Tl₂IrBr₂F₄ (space group C2/m, monoclinic) was studied in ML-r²SCAN+rVV10, where its formation energy equals -1.4 eV per atom.
Y2Ge3Al (space group Fmmm) was studied in ML-r2SCAN meta-GGA, where its formation energy equals -0.6 eV per atom.
Re6SiC3 (space group P21/m) was studied in ML-DFT (PBEsol), where its formation energy equals 0.0 eV per atom.
RbSmCl4 (space group Pnma) was studied in ML-r2SCAN meta-GGA, where its formation energy equals -2.6 eV per atom.
Within ML-r2SCAN meta-GGA, GdCo₄AsPb₂ (space group Pmma, orthorhombic) is found to have a formation energy of -0.1 eV per atom.
ScCr₂Te₄ (space group Fd-3m, cubic) was studied in ML-r²SCAN+rVV10, where its formation energy equals -0.7 eV per atom.
Mg₃Zr₂NbC₆ (space group C2/m, monoclinic) was studied in ML-r2SCAN meta-GGA, where its formation energy equals -0.3 eV per atom.
Within ML-r²SCAN+U, Pb2TiZr5 (space group P1) is found to have a formation energy of -0.3 eV per atom.
Within ML-HSE06 hybrid DFT, Mg₄WO₇ (space group F-43m, cubic) is found to have a formation energy of -2.5 eV per atom.
Cr3CoP4 (space group Pm) was studied in ML-rev-vdW-DF2, where its formation energy equals -0.6 eV per atom.
Within ML-r2SCAN meta-GGA, Ti₂B (space group I4/mmm, tetragonal) is found to have a formation energy of -0.5 eV per atom.
Within ML-r2SCAN meta-GGA, Y6As5F (space group C2/m) is found to have a formation energy of -2.0 eV per atom.
V2IrO6 (space group P42/mnm) was studied in ML-r²SCAN+U, where its formation energy equals -2.0 eV per atom.
TlPaGe2O8 (space group P212121) was studied in ML-r2SCAN meta-GGA, where its formation energy equals -2.1 eV per atom.
Within ML-r²SCAN+rVV10, Y₂MgZr₃As₂ (space group C2, monoclinic) is found to have a formation energy of -0.8 eV per atom.
Within ML-r2SCAN meta-GGA, Li₂MoO₃ (space group P4mm, tetragonal) is found to have a formation energy of -2.1 eV per atom.